Estimates, from a fitted model

Columns: ML-estimated highest zone-centre phonon frequency [cm-1]; ML-estimated Vickers hardness [GPa]; ML-estimated formation enthalpy [eV per atom]; ML-estimated room-temperature thermal conductivity [W/(cm K)]; ML-estimated modulus of compression [GPa]
AsB3 1023 19.7 -0.13 0.47 122
K3VNiCO7 1384 2.48 -2.0 0.015 42.7
Mn8Br3O10 718 5.00 -1.8 0.027 60
Ru2Pb2O7 660 6.0 -1.2 0.027 140
Ba4MoN4Cl2 947 2.86 -1.5 0.015 43.1
Ti5Fe0.25Sb2.75 317 6.0 -0.61 0.035 115
Na3AsS2O2 768 1.42 -1.4 0.015 29.5
Lu1.96Yb0.04O3 634 11.9 -3.9 0.09 157
Na2Er2La2TeO10 706 6.2 -3.0 0.015 120
Li2CI3 928 0.92 -0.66 0.010 15.4
Cs2Zr0.992Re0.008Cl6 324 0.90 -2.3 0.0069 11.8
Cs3Bi(PO4)2 1095 2.55 -2.3 0.008 32.8
Na2Co3Ag10S3O18 994 2.57 -1.1 0.009 74
Sr2TaW9N15 809 19.0 -0.61 0.11 259
Na2MnSe2 231 0.96 -1.1 0.019 29.0
SmFe0.8Co0.2O3 658 8.8 -2.8 0.036 176
Rh7Al3 (space group P63mc, #186) 343 5.2 -0.61 0.16 216
Tm4Ti2S3O7 661 6.8 -3.3 0.028 130
Mn2P2Se5O (space group R-3, #148) 674 2.17 -0.68 0.051 33.8
Pb0.95Sn0.05Te 35.8 0.374 -0.36 0.018 41.2
K2CdFeAs2 274 2.21 -0.45 0.017 30.9
ZnSe0.9S0.1 284 1.52 -0.9 0.063 66
ErCuC2 1239 8.4 -0.26 0.18 138
NaNbSi3O9 1157 8.5 -3.0 0.023 62
K3PO8 1024 1.56 -1.5 0.012 33.7
BaSiS3 615 2.17 -1.7 0.010 30.5
ZnP 377 5.2 -0.30 0.031 80
Ca3TiCu15Ge26 280 6.2 -0.15 0.14 95
Er2Sn2Se7 234 2.31 -1.1 0.008 46.6
Ti3Ge 318 9.0 -0.48 0.13 119
K0.8Na0.2ReF6 695 2.26 -2.5 0.015 17.8
Y3RuO7 786 10.8 -3.1 0.023 145